# Learned estimates of DFT results for known or invented materials (not first-principles results)

We ran ML-DFT-PBEsol on Mn₂Al₅ (#127) and found that its resistivity ρ at 300 K is 52 uOhm cm.

When C₆H₉NO₆ (#9) is calculated with ML-r²SCAN+rVV10, the modulus of rigidity is 9.4 GPa.

When K2Pr4O2Cl9 (P21/m) is calculated with ML-DFT-r2SCAN, the average electron effective mass is 5.1 mₑ.

When the interface of MgS₀.₇₅Te₀.₂₅ with InAs₀.₃₁₂₅P₀.₄₃₇₅Sb₀.₂₅, (001) orientation, at the in-plane lattice constant of GaSb is calculated with ML-HSE06 + SOC (remark: this method failed a lab check), the valence-band offset (first layer minus the second layer) is -1.21 eV.

We ran ML-r²SCAN+rVV10 on AsS (arsenic monosulfide) (#36) and found that its predicted band gap is 1.71 eV.

When Ag migration by the interstitial mechanism in AgCuS (Pnma) (charge: 1, path: the easiest) is calculated with ML-r²SCAN on a learned potential's paths, the E_mig is 0.03 eV.

When CaB₁₂C₂ (#74) is calculated with ML-DFT-r2SCAN, the modulus of rigidity is 205 GPa.

We ran ML-DFT-r2SCAN on Na2LiSc3Se6 (C2/m) and found that its average electron effective mass is 0.70 mₑ.

We ran ML-r²SCAN+rVV10 with HSE06 band edges on Fm-3m NaH (100) contacted by P6₃/mmc TiSe (10-10) (remark: this method failed a lab check) and found that its Schottky barrier height for electrons is 3.58 eV.

We ran ML-r²SCAN+rVV10 on Cu₂SnPS₄F (#82) and found that its effective mass of a hole (m*_h) is 1.18 mₑ.

When Mg dissolved in Co (hcp) at 550 K is calculated with ML-DFT-r2SCAN, the grain-boundary segregation free energy ΔG_seg is -0.47 eV.

When Dy2Pd3Ge5 (Ibam) is calculated with ML-DFT-r2SCAN, the modulus of rigidity is 36.8 GPa.

When the (110) surface of KCuBaF6 (F-43m) is calculated with ML-r²SCAN+U, the valence band maximum below the vacuum level is 8.21 eV.

We ran ML-DFT-r2SCAN on NiRh₂In₃ (#164) and found that its modulus of rigidity is 42.2 GPa.

We ran ML-DFT-r2SCAN on BaTe₂RuO₉ (#149) and found that its average electron effective mass is 12.4 mₑ.

We ran ML-r²SCAN with HSE06 band edges on the YPt₂/AlN (000-1) interface (remark: this method failed a lab check) and found that its Schottky barrier height for electrons is 1.87 eV.

We ran ML-r²SCAN+rVV10 with HSE06 band edges on Tl(0001) on SrSnO3(001) (orthorhombic perovskite structure) and found that its Schottky barrier height for electrons is 0.29 eV.

We ran ML-DFT-r2SCAN on the AgSb/a-ZrO₂ interface (remark: a learned potential made the glass) and found that its unrelaxed work of adhesion is 0.27 J/m².

When Rb₂NiWS₄ (#70) is calculated with ML-r²SCAN+rVV10 (remark: without LO-TO splitting), the highest Γ-point phonon frequency is 452 cm⁻¹.

We ran ML-r²SCAN+U on Mg₂Mn₂Te₃MoHO₁₄ (#111) and found that its effective mass of a hole (m*_h) is 15.9 mₑ.

When the (131) surface of Nb3Zn (Cmcm) is calculated with ML-DFT-r2SCAN, the surface energy σ is 2.18 J/m².

We ran ML-DFT-r2SCAN on Sr₂Fe₂Co₁₀BiAu₈ (#221) and found that its bulk modulus B is 115 GPa.

We ran ML-DFT-r2SCAN on a (0001)-oriented V₄InAlN₂ surface (#187) and found that its electron work function is 4.42 eV.

We ran ML-DFT-r2SCAN on Sc₁₂Ni₅Sb (#156) and found that its modulus of rigidity is 28.0 GPa.